compound & symmetry & method & remark & highest optical phonon frequency at Γ [cm-1] \\
\hline
Fe$_3$Sn & P6$_3$/mmc & ML-r2SCAN & without LO-TO splitting & 269 \\